{"compound": "intermetallic Ta₆Mn₁₉Sn₄W₂", "space_group": "C2/m, no. 12", "system": "neutral V_Mn defect, Mn-rich", "method": "ML-r2SCAN", "formation enthalpy [eV]": 0.75}
{"compound": "manganese cobalt germanide (MnCoGe₂)", "space_group": "P6/mmm, no. 191", "system": "neutral V_Co defect, Co-rich", "method": "ML-r2SCAN", "formation enthalpy [eV]": 0.57}
{"compound": "Cd₅O₄Se", "space_group": "I-4, no. 82", "system": "neutral V_Cd defect, Cd-rich", "method": "ML-r2SCAN+rVV10", "formation enthalpy [eV]": 4.08}
{"compound": "potassium scandium uranium selenide (K₂ScUSe₄)", "space_group": "P2/m, no. 10", "system": "neutral V_Se defect, Se-rich", "method": "ML-r2SCAN+rVV10", "formation enthalpy [eV]": 4.71}
{"compound": "Hf₂H₄B₂O₂", "space_group": "C2/c, no. 15", "system": "neutral V_B defect, B-rich", "method": "ML-r2SCAN+rVV10", "formation enthalpy [eV]": 0.60}
{"compound": "manganese silicide (Mn₁₁Si₅)", "space_group": "Pm-3m, no. 221", "system": "neutral V_Si defect, Si-rich", "method": "ML-r2SCAN", "formation enthalpy [eV]": 2.29}
{"compound": "BaBiO(AlO₃)", "space_group": "Pnma, no. 62", "system": "neutral V_Ba defect, Ba-rich", "method": "ML-r2SCAN", "formation enthalpy [eV]": 9.97}
{"compound": "CaMgTaCo₂Ni₄", "space_group": "Ama2, no. 40", "system": "neutral V_Ni defect, Ni-rich", "method": "ML-r2SCAN", "formation enthalpy [eV]": 1.33}
{"compound": "BaGa(AlO3)F2", "space_group": "P63/m", "system": "neutral Al vacancy, Al-rich", "method": "ML-r2SCAN", "formation enthalpy [eV]": 13.58}
{"compound": "cesium protactinium oxide (Cs₄Pa₃O₁₀)", "space_group": "I4/mmm, no. 139", "system": "neutral V_O defect, O-rich", "method": "ML-r2SCAN", "formation enthalpy [eV]": 0.13}
{"compound": "Li₂CdSiSe₄", "space_group": "I-42m, no. 121", "system": "neutral V_Se defect, Se-rich", "method": "ML-r2SCAN", "formation enthalpy [eV]": 2.82}
{"compound": "intermetallic Ir₂Al₅", "space_group": "P6₃/mmc, no. 194", "system": "neutral V_Al defect, Al-rich", "method": "ML-r2SCAN", "formation enthalpy [eV]": 1.95}
{"compound": "yttrium hafnium nitride (YHf₃N₃)", "space_group": "P2/m, no. 10", "system": "neutral V_N defect, N-rich", "method": "ML-r2SCAN", "formation enthalpy [eV]": 4.08}
{"compound": "K3InAs6Se12", "space_group": "P-3", "system": "neutral Se vacancy, Se-rich", "method": "ML-r2SCAN", "formation enthalpy [eV]": 1.08}
{"compound": "mercury selenide (HgSe)", "space_group": "F-43m, no. 216", "system": "neutral V_Hg defect, Hg-rich", "method": "ML-r2SCAN+rVV10", "formation enthalpy [eV]": 1.73}
{"compound": "aluminum vanadium oxide (AlVO₄)", "space_group": "I4₁/a, no. 88", "system": "neutral Vac_O defect, O-rich", "method": "ML-r2SCAN", "formation enthalpy [eV]": 3.83}
{"compound": "Sr₂InSbS₅", "space_group": "Cmc2₁, no. 36", "system": "neutral V_S defect, S-rich", "method": "ML-r2SCAN+rVV10", "formation enthalpy [eV]": 2.07}
{"compound": "intermetallic MnRu₇", "space_group": "P-6m2, no. 187", "system": "neutral V_Ru defect, Ru-rich", "method": "ML-r2SCAN", "formation enthalpy [eV]": 2.43}
{"compound": "intermetallic ScHf₃Pt₄Al₄", "space_group": "Amm2, no. 38", "system": "neutral V_Hf defect, Hf-rich", "method": "ML-r2SCAN", "formation enthalpy [eV]": 3.60}
{"compound": "Cu₆IO₈Br", "space_group": "Fm-3m, no. 225", "system": "neutral V_Cu defect, Cu-rich", "method": "ML-r2SCAN", "formation enthalpy [eV]": 2.07}
{"compound": "InGaSiClSe", "space_group": "P3m1", "system": "neutral Se vacancy, Se-rich", "method": "ML-r2SCAN", "formation enthalpy [eV]": 2.78}
{"compound": "BiGeSbO₆", "space_group": "P312, no. 149", "system": "neutral V_Bi defect, Bi-rich", "method": "ML-r2SCAN", "formation enthalpy [eV]": 7.97}
{"compound": "Ba10Mg3Zr3N5", "space_group": "Fd-3m", "system": "neutral N vacancy, N-rich", "method": "ML-r2SCAN", "formation enthalpy [eV]": 3.37}
{"compound": "niobium bismuth rhodium oxide (NbBi₃RhO₈)", "space_group": "P-4m2, no. 115", "system": "neutral V_O defect, O-rich", "method": "ML-r2SCAN+rVV10", "formation enthalpy [eV]": 3.14}
{"compound": "ScTaFeCu9Ni10", "space_group": "F222", "system": "neutral Sc vacancy, Sc-rich", "method": "ML-r2SCAN", "formation enthalpy [eV]": 3.70}
{"compound": "intermetallic VNi₁₃Cu₂Al₄", "space_group": "P4/mmm, no. 123", "system": "neutral Vac_Al defect, Al-rich", "method": "ML-r2SCAN", "formation enthalpy [eV]": 3.33}
{"compound": "K₅Ba₃Bi₄Ti₄O₂₄", "space_group": "P-43m, no. 215", "system": "neutral V_O defect, O-rich", "method": "ML-r2SCAN", "formation enthalpy [eV]": -0.09}
{"compound": "intermetallic Zn₂VCu", "space_group": "Fm-3m, no. 225", "system": "neutral Vac_Zn defect, Zn-rich", "method": "ML-r2SCAN", "formation enthalpy [eV]": 1.09}
{"compound": "Ba₂Ca₃H₄WO₈", "space_group": "P2₁/c, no. 14", "system": "neutral V_O defect, O-rich", "method": "ML-r2SCAN", "formation enthalpy [eV]": 5.06}
{"compound": "La₃Ge₆N₁₁", "space_group": "Pbcn, no. 60", "system": "neutral V_N defect, N-rich", "method": "ML-r2SCAN", "formation enthalpy [eV]": 1.96}
{"compound": "lanthanum tin oxide (LaSnO₃)", "space_group": "R-3c, no. 167", "system": "neutral V_Sn defect, Sn-rich", "method": "ML-r2SCAN", "formation enthalpy [eV]": -0.35}
{"compound": "intermetallic Zr₁₃Pt₁₁Cu₂Pb₁₃", "space_group": "P1, no. 1", "system": "neutral V_Zr defect, Zr-rich", "method": "ML-r2SCAN", "formation enthalpy [eV]": 1.54}